# ML estimates for real and hypothetical materials

Within ML-r2SCAN+rVV10, Cmcm CrB(010)/Cmcm FeAl6(111) is found to have a contact potential of -0.06 eV.

monoclinic Sc6TeSe5 (space group C2/m) was studied in ML-r²SCAN, where its resistivity times mean free path along best axis equals 16.5 ×10⁻¹⁶ Ω m².

Within ML-r²SCAN, Sc3Al3Sn2 (space group Pm) is found to have a resistivity times mean free path along best axis of 16.7 ×10⁻¹⁶ Ω m².

Within ML-r²SCAN, orthorhombic Au2IrSc8 (space group Pnnm) is found to have a resistivity times mean free path of 72 ×10⁻¹⁶ Ω m².